Zn2Ti3O8 (P63mc) / ML-r2SCANh / ion-clamped dielectric constant: 4.80
Zr4Sn3Ge2O15 (R32) / ML-hybrid DFT (HSE06) / ion-clamped dielectric constant: 4.11
Ba3Sr2Cu2Au2O10 (C2/m) / ML-r2SCAN and HSE06 / ion-clamped dielectric constant: 4.41
Ca3Si2Hg11Te12Se6 (P-1) / ML-hybrid DFT (HSE06) / ion-clamped dielectric constant: 8.5
Sr2LaGaO5 (Fmmm) / ML-hybrid DFT (HSE06) / ion-clamped dielectric constant: 3.70
Ag2ZrSeO6 (R-3) / ML-hybrid DFT (HSE06) / ion-clamped dielectric constant: 4.87
MgBe2Te3 (P-4) / ML-DFT (r2SCAN) / r2SCAN high-frequency relative permittivity: 6.26
ZrAsNO7 (R-3m) / ML-DFT (r2SCAN) / r2SCAN high-frequency relative permittivity: 3.11